Estimated by a model fitted to DFT

Fe (110) (Im-3m) deposited on CdCN2 (11-20) (R-3m) was studied in surrogate r²SCAN+rVV10 (remark: this method failed a lab check: work of separation), where its work per unit area to separate the interface into two free surfaces equals 1.65 J/m^2.